Rough figures, taken from calculations and perturbed at random.

In approximate DFT-r2SCAN, the ΔE_seg (Si₀.₇₅Ge₀.₂₅ bulk → interface) associated with Mg in place of Ge or Si at the interface of Si0.75Ge0.25 on Si(110) (1.19×10¹⁴ per cm²) (remark: another sort of site lies lower; the alloy is an ordered stand-in) is about 0.1 eV.
Checked the approximate DFT-r2SCAN E_seg (from bulk Si) for Pb substituting for Ge or Si at the Ge/Si(111) heterointerface (2D concentration of 1.95×10¹⁴ atoms per cm²) and got about -0.1 eV.
For reference, the approximate DFT-r2SCAN E_seg (from bulk Si) for As in place of Ge or Si at the interface of Si0.5Ge0.5 on Si(001) (0.84×10¹⁴ per cm²) (remark: the alloy is an ordered stand-in) is about 0.0 eV.
According to approximate DFT-HSE06, the E_seg (from bulk Si) for Cl in an interfacial interstitial site of the Si₀.₅Ge₀.₅/Si(110) heterostructure (2D concentration of 1.19×10¹⁴ atoms per cm²) (remark: the alloy is an ordered stand-in) equals -0.21 eV.
Using approximate DFT-HSE06, we find that the E_seg (from bulk Si) for Zn_Ge or Zn_Si at the Si₀.₅Ge₀.₅/Si(110) interface (2D concentration of 1.19×10¹⁴ atoms per cm²) (remark: the alloy is an ordered stand-in) is about -0.49 eV.
